a-SiScTaOxNy (Si:Sc:Ta = 69:23:8, O:N = 65:35)
functional: an ML model of a learned potential
ρ: 3.39 g/cm3

a-Si0.53Ti0.28Al0.19O1.905
functional: an ML model of a learned potential
ρ: 2.63 g/cm3

a-Ta0.32Al0.31Si0.28Y0.09O1.96
functional: an ML model of a learned potential
ρ: 4.48 g/cm3

a-SiLaMgOxNy (Si:La:Mg = 69:28:3, O:N = 77:23)
functional: an ML model of a learned potential
ρ: 3.82 g/cm3